{"compound": "Ti3Ga2Sn3", "space_group": "P-62m", "method": "ML-DFT (r2SCAN)", "resistivity times mean free path along best axis [×10⁻¹⁶ Ω m²]": 20.8}
{"compound": "Sc4TiIr5", "space_group": "P4/mmm", "method": "ML-DFT (r2SCAN)", "resistivity times mean free path along best axis [×10⁻¹⁶ Ω m²]": 9.6}
{"compound": "MgNi2Pd3", "space_group": "P4/mmm", "method": "ML-DFT (r2SCAN)", "resistivity times mean free path along best axis [×10⁻¹⁶ Ω m²]": 9.4}
{"compound": "Mn6GaSe5", "space_group": "C2/m", "method": "ML-DFT (r2SCAN)", "resistivity times mean free path along best axis [×10⁻¹⁶ Ω m²]": 58.9}
{"compound": "Ba8TiAs16Ir7", "space_group": "R3m", "method": "ML-r2SCAN+rVV10", "resistivity times mean free path along best axis [×10⁻¹⁶ Ω m²]": 33.4}
{"compound": "Pt12AuIn3", "space_group": "P4/mmm", "method": "ML-DFT (r2SCAN)", "resistivity times mean free path along best axis [×10⁻¹⁶ Ω m²]": 9.5}
{"compound": "Ti6CoSe5", "space_group": "Immm", "method": "ML-DFT (r2SCAN)", "resistivity times mean free path along best axis [×10⁻¹⁶ Ω m²]": 29.4}
{"compound": "AuCaSn2As2", "space_group": "P4mm", "method": "ML-r2SCAN+rVV10", "resistivity times mean free path along best axis [×10⁻¹⁶ Ω m²]": 19.3}
{"compound": "ZrCrAl", "space_group": "P-62m", "method": "ML-DFT (r2SCAN)", "resistivity times mean free path along best axis [×10⁻¹⁶ Ω m²]": 20.6}
{"compound": "Pr3La4Mg", "space_group": "P4/mmm", "method": "ML-DFT (r2SCAN)", "resistivity times mean free path along best axis [×10⁻¹⁶ Ω m²]": 17.9}
{"compound": "Ca3Ti6Al8Ga3N4", "space_group": "P-4", "method": "ML-DFT (r2SCAN)", "resistivity times mean free path along best axis [×10⁻¹⁶ Ω m²]": 25.7}
{"compound": "Ni10Ge6B", "space_group": "P-31m", "method": "ML-DFT (r2SCAN)", "resistivity times mean free path along best axis [×10⁻¹⁶ Ω m²]": 14.5}